Machine-learning estimates, not calculations

Crystal; Method; Remark; Interfacial work of separation [J m-2]
tetragonal MoSi2 (110) covered by hexagonal NbN (10-10); ML-estimated r2SCAN+rVV10; -; 2.11
P63/mmc NbSe2(0001) on P63/mmc NiAs(10-11); ML-estimated r2SCAN+rVV10; -; 1.22
B1 CdO (100) covered by GdFeO3-type SrRuO3 (100); ML-estimated r2SCAN+rVV10; this method failed a lab check: work of separation; 1.2
hexagonal Be (0001) covered by cubic Ba3SnO (111); ML-estimated r2SCAN+rVV10; -; 1.78